Machine-learning estimates for materials that may not exist.

When Sr₆CaBe₂Se₆S in Pna2₁ is calculated with ML-r2SCAN meta-GGA, the κL (avg., isotopically pure, 300 K, r2SCAN-BTE) is 2.81 W/m·K.